Surrogate-model predictions

{"compound": "CaCd2Sb2(0001) with a GaAs(111)B overlayer", "method": "estimated r2SCAN+rVV10", "interfacial work of separation [J/m^2]": 1.11}
{"compound": "PtGe(001) with a PaIr3(100) overlayer", "method": "estimated r2SCAN+rVV10", "interfacial work of separation [J/m^2]": 3.71}
{"compound": "La3TaO7(110) with a Nb2C(100) overlayer", "method": "estimated r2SCAN+rVV10", "remark": "this method failed a lab check: work of separation", "interfacial work of separation [J/m^2]": 2.27}
{"compound": "tetragonal BaTiO3(210) with a TaBO4(110) overlayer", "method": "estimated r2SCAN+rVV10", "interfacial work of separation [J/m^2]": 1.27}
{"compound": "Al(001) on LiGaO2(010) (β-NaFeO2 structure)", "method": "estimated r2SCAN+rVV10", "remark": "this method failed a lab check: a work of adhesion's change between two substrates", "interfacial work of separation [J/m^2]": 1.74}
{"compound": "LiZnP(110) with a V3B2(100) overlayer", "method": "estimated r2SCAN+rVV10", "remark": "this method failed a lab check: work of separation", "interfacial work of separation [J/m^2]": 2.73}
{"compound": "rhombohedral MoS2(0001) with a Pd(111) overlayer", "method": "estimated r2SCAN+rVV10", "remark": "this method failed a lab check: work of separation", "interfacial work of separation [J/m^2]": 1.48}
{"compound": "I4/mcm Mo5Ge3(100) on Pm-3m LaSn3(100)", "method": "estimated r2SCAN+rVV10", "interfacial work of separation [J/m^2]": 2.17}
{"compound": "Ta2C(01-11) with a TmMg(100) overlayer", "method": "estimated r2SCAN+rVV10", "interfacial work of separation [J/m^2]": 2.93}
{"compound": "Al(001) in contact with 4H-type SiC(11−20)", "method": "estimated r2SCAN+rVV10", "remark": "this method failed its lab check", "interfacial work of separation [J/m^2]": 2.59}
{"compound": "LuTaO4(010) with a Hf2Te(100) overlayer", "method": "estimated r2SCAN+rVV10", "remark": "this method failed a lab check: work of separation", "interfacial work of separation [J/m^2]": 1.28}
{"compound": "SnTe(100) with a Pd3Sn(100) overlayer", "method": "estimated r2SCAN+rVV10", "remark": "this method failed a lab check: work of separation", "interfacial work of separation [J/m^2]": 2.18}
{"compound": "IrSi(010) with a NdMg2(110) overlayer", "method": "estimated r2SCAN+rVV10", "interfacial work of separation [J/m^2]": 3.27}
{"compound": "Li2Se(111) with a Pt(100) overlayer", "method": "estimated r2SCAN+rVV10", "remark": "this method failed a lab check: work of separation", "interfacial work of separation [J/m^2]": 1.23}
{"compound": "P4/mbm Hf3Si2(111) on Pm-3m MgPd(100)", "method": "estimated r2SCAN+rVV10", "interfacial work of separation [J/m^2]": 3.71}
{"compound": "Ho(0001) with a WC(11-20) overlayer", "method": "estimated r2SCAN+rVV10", "interfacial work of separation [J/m^2]": 3.88}
{"compound": "Mg3NF3(100) with a VRh3(100) overlayer", "method": "estimated r2SCAN+rVV10", "remark": "this method failed a lab check: work of separation", "interfacial work of separation [J/m^2]": 1.84}
{"compound": "Pnma NiSi(011) on P4/nmm SnO(001)", "method": "estimated r2SCAN+rVV10", "remark": "this method failed a lab check: work of separation", "interfacial work of separation [J/m^2]": 0.74}
{"compound": "Ag(111) in contact with SrF2(110)", "method": "estimated r2SCAN+rVV10", "remark": "this method failed a lab check: a work of adhesion's change between two substrates", "interfacial work of separation [J/m^2]": 0.4}
{"compound": "rock-salt NbN(100) with a cubic La(110) overlayer", "method": "estimated r2SCAN+rVV10", "interfacial work of separation [J/m^2]": 2.35}
{"compound": "Ba(110) in contact with MgF2(110)", "method": "estimated r2SCAN+rVV10", "remark": "this method failed a lab check: a work of adhesion's change between two substrates", "interfacial work of separation [J/m^2]": 0.57}
{"compound": "LaNi2(111) with a HfB2(10-11) overlayer", "method": "estimated r2SCAN+rVV10", "interfacial work of separation [J/m^2]": 3.03}
{"compound": "Cu2S(101) with a Ti3AlN(100) overlayer", "method": "estimated r2SCAN+rVV10", "remark": "this method failed a lab check: work of separation", "interfacial work of separation [J/m^2]": 1.99}
{"compound": "Al(111) with a Pd5B2(100) overlayer", "method": "estimated r2SCAN+rVV10", "interfacial work of separation [J/m^2]": 3.86}
{"compound": "Sr(001) in contact with TiSi(001)", "method": "estimated r2SCAN+rVV10", "remark": "this method has passed no lab check, and failed one on pairs that react", "interfacial work of separation [J/m^2]": 1.38}
{"compound": "P63/mmc Nb2AlC(0001) on P6/mmm ZrB2(10-11)", "method": "estimated r2SCAN+rVV10", "interfacial work of separation [J/m^2]": 4.43}
{"compound": "Pnma La2TiO5(100) on P31c Si3N4(10-10)", "method": "estimated r2SCAN+rVV10", "interfacial work of separation [J/m^2]": 2.59}
{"compound": "TlCl(100) with a BeO(10-10) overlayer", "method": "estimated r2SCAN+rVV10", "interfacial work of separation [J/m^2]": 0.22}
{"compound": "Pnma SrCO3(100) on P63/mmc BN(0001)", "method": "estimated r2SCAN+rVV10", "interfacial work of separation [J/m^2]": 0.36}
{"compound": "NbGa3(001) with a NbP(001) overlayer", "method": "estimated r2SCAN+rVV10", "interfacial work of separation [J/m^2]": 3.84}
{"compound": "Pb2OClF(010) with a GaAs(110) overlayer", "method": "estimated r2SCAN+rVV10", "interfacial work of separation [J/m^2]": 0.55}
{"compound": "Pnma LaInO3(100) on Fm-3m PbS(110)", "method": "estimated r2SCAN+rVV10", "interfacial work of separation [J/m^2]": 0.99}